formula; symmetry; functional; formation energy [eV per atom]
rhombohedral Mg₂Co₃SbO₈; R-3m, #166; ML-r²SCAN; -1.86